Learned estimates of DFT results for possibly hypothetical materials.

We ran ML-r²SCAN with HSE06's shift on amorphous bismuth lanthanum oxide (Bi₀.₆₇La₀.₃₃O₁.₅) (remark: a learned potential made the glass; this method failed a lab check) and found that its predicted Tauc bandgap E_g is 3.11 eV.

When amorphous B13Se87 is calculated with ML-r²SCAN with HSE06's shift (remark: a learned potential made the glass; this method failed a lab check), the predicted Tauc bandgap E_g is 1.56 eV.

When amorphous W32Sb16Te37Se15 is calculated with ML-r²SCAN with HSE06's shift (remark: a learned potential made the glass; this method failed a lab check), the predicted Tauc bandgap E_g is 1.34 eV.

We ran ML-r²SCAN with HSE06's shift on amorphous Si23Hf77 (remark: a learned potential made the glass; this method failed a lab check) and found that its predicted Tauc bandgap E_g is 2.83 eV.

When amorphous SiBYON (33.4 at.% Si, 4.6 at.% B, 4.2 at.% Y, 13.3 at.% O and 44.5 at.% N) is calculated with ML-r²SCAN with HSE06's shift (remark: a learned potential made the glass; this method failed a lab check), the predicted Tauc bandgap E_g is 4.42 eV.

When amorphous GeSiON (18.4 at.% Ge, 15.7 at.% Si, 61.3 at.% O and 4.6 at.% N) is calculated with ML-r²SCAN with HSE06's shift (remark: a learned potential made the glass; this method failed a lab check), the predicted Tauc bandgap E_g is 4.94 eV.

We ran ML-r²SCAN with HSE06's shift on amorphous Zn–Se (15 at.% Zn and 85 at.% Se) (remark: a learned potential made the glass; this method failed a lab check) and found that its predicted Tauc bandgap E_g is 1.37 eV.

We ran ML-r²SCAN with HSE06's shift on amorphous hafnium aluminum lanthanum oxide (Al/(Hf+Al+La) = 0.27, La/(Hf+Al+La) = 0.19) (remark: a learned potential made the glass; this method failed a lab check) and found that its predicted Tauc bandgap E_g is 5.67 eV.

We ran ML-r²SCAN with HSE06's shift on amorphous phosphorus aluminum calcium oxide (Al/(P+Al+Ca) = 0.35, Ca/(P+Al+Ca) = 0.26) (remark: a learned potential made the glass; this method failed a lab check) and found that its predicted Tauc bandgap E_g is 6.86 eV.

We ran ML-r²SCAN with HSE06's shift on amorphous As20Ge13Se61Te6 (remark: a learned potential made the glass; this method failed a lab check) and found that its predicted Tauc bandgap E_g is 1.57 eV.

We ran ML-r²SCAN with HSE06's shift on amorphous niobium bismuth oxide (Bi/(Nb+Bi) = 0.17) (remark: a learned potential made the glass; this method failed a lab check) and found that its predicted Tauc bandgap E_g is 4.00 eV.

We ran ML-r²SCAN with HSE06's shift on amorphous W44Te24Si22B10 oxide (remark: a learned potential made the glass; this method failed a lab check) and found that its predicted Tauc bandgap E_g is 3.95 eV.